# Machine-learning estimates for known or invented materials (not calculations)

At the ML-DFT-r2SCAN level, La7Co2Zn2 in P21/m shows an estimated band gap of 0.00 eV.
According to ML-DFT-r2SCAN, the AlP(001)–Pd2Ge interface has an interface energy of 0.97 J/m².
At the ML-RPBE level, the (111) surface of cubic Rh3Mg2P in P4132 shows an adsorption energy of N by RPBE of 0.08 eV.
At the ML-DFT-r2SCAN level, melt-quenched amorphous Zr21.4Al10Y4.3O64.3 (remark: a learned potential made the glass) shows a static dielectric constant of 19.2.
According to ML-DFT-r2SCAN, the (110) surface of cubic Li2AgSb in F-43m has a surface energy of 0.54 J/m².
According to ML-DFT-PBEsol, the (112) surface of tetragonal Sc3MnCo2 in P4/mmm has a work function of 3.56 eV.
According to ML-DFT-HSE06, Te_Sn in orthorhombic Ca5Sn2As6 in Pbam (remark: further charges may be stable) has a transition level above valence band (+1/0) of 0.28 eV.
According to ML-r²SCAN+rVV10 with HSE06 band edges, zinc-blende BeTe(110) contacted by fcc Ag(111) (remark: this method failed a lab check) has an electron barrier of 1.38 eV.